Machine-learning estimates, not calculations

Formula; Method; Work of separation [J m⁻²]
Cu6Sn5(100) covered by fcc Co(100); estimated r2SCAN+rVV10; 2.9